Machine-learning estimates, not calculations

surrogate r2SCAN+rVV10 predicts that zinc selenide (110) (F4̄3m) with a lanthanum tristannide (110) (Pm3̄m) overlayer (remark: this method failed a lab check: work of separation) has a work of separation of 0.8 J m-2.

surrogate r2SCAN+rVV10 predicts that rhenium(0001) bonded to BaO-terminated barium stannate (001) (remark: this method failed a lab check: a work of adhesion's change between two substrates) has a work of separation of 0.9 J m-2.

surrogate r2SCAN+rVV10 gives P-4m2 InGaP2(100) [zincblende (110)] on Pnma Sb2Se3(100) a work of separation of 0.4 J m-2.

surrogate r2SCAN+rVV10 predicts that Fm-3m Al(110) on Pnma TiB(101) has a work of separation of 3.4 J m-2.

surrogate r2SCAN+rVV10 gives ZrMo₂(111) (Fd3̄m) with a HoTl(111) (Pm3̄m) overlayer a work of separation of 3.8 J m-2.

surrogate r2SCAN+rVV10 gives iron platinum (100) (P4/mmm) with a gold(100) (Fm3̄m) overlayer a work of separation of 3.5 J m-2.

surrogate r2SCAN+rVV10 gives aluminum arsenide (100) (F4̄3m) with an iron(100) (Im3̄m) overlayer (remark: this method failed a lab check: work of separation) a work of separation of 3 J m-2.

surrogate r2SCAN+rVV10 gives calcium(001) bonded to yttrium fluoride (010) (remark: this method failed a lab check: a work of adhesion's change between two substrates) a work of separation of 0.7 J m-2.

surrogate r2SCAN+rVV10 predicts that cadmium tin phosphide (110) (I4̄2d) with an iridium oxide (101) (P4₂/mnm) overlayer (remark: this method failed a lab check: work of separation) has a work of separation of 1.8 J m-2.

surrogate r2SCAN+rVV10 predicts that bismuth oxysulfide (110) (Pnnm) with a copper dialuminide (101) (I4/mcm) overlayer (remark: this method failed a lab check: work of separation) has a work of separation of 1 J m-2.

surrogate r2SCAN+rVV10 predicts that P63/mmc PtSb(10-10) on Fd-3m SrPd2(100) has a work of separation of 2 J m-2.

surrogate r2SCAN+rVV10 gives gallium arsenide (110) (F4̄3m) with a Ba₂ZnAs₂(010) (Ibam) overlayer a work of separation of 0.6 J m-2.

surrogate r2SCAN+rVV10 gives cadmium sulfide (0001)B (P6₃mc) with a Ti₅Al₂C₃(0001) (R3̄m) overlayer (remark: this method failed a lab check: work of separation) a work of separation of 3.6 J m-2.

surrogate r2SCAN+rVV10 predicts that Sc₅Si₃(101̄0) (P6₃/mcm) with an indium(101) (I4/mmm) overlayer has a work of separation of 2.2 J m-2.

surrogate r2SCAN+rVV10 gives xenon(111) (Fm3̄m) with a tin diselenide (0001) (P3̄m1) overlayer a work of separation of 0.1 J m-2.

surrogate r2SCAN+rVV10 gives Sm₂O₂Te(101) (I4/mmm) with a bismuth diselenide (101̄) (C2/m) overlayer a work of separation of 1 J m-2.